Estimates, from a fitted model

Columns: ML-estimated E_g [eV]; ML-estimated shear modulus [GPa]
Zn0.04Co2.96Ge2S2 | 0.49, 68
CaCuSeF | 2.9, 31.4
Ce3.5La1.5C2Cl9 | 2.2, 20.8
Cu1.92Zn0.196Mg0.784Ge0.18Si0.85Se4 | 2.1, 24.4
Sr0.4Eu1.6Cu2ZrS5 | 1.4, 32.5
Se0.06S0.94 | 2.5, 6.3
GeN1.5S0.5 | 3.1, 49.0
TmNbO4 | 4.9, 68
Sr0.25Ca0.75S2 | 2.6, 29.0
K2SiTe3 | 1.8, 7.2
Cs3Cr1.23In0.77Br9 | 2.2, 7.1
SrAl2S4 [Cccm] | 5.0, 25.2
Sr2AsSbO5 [P21] | 3.1, 25.2
Na0.2Li0.8CaVO4 | 3.6, 35.8
BaGeSe3 [P63cm] | 1.9, 13.9
La2Al(VO4)3 | 3.2, 41.6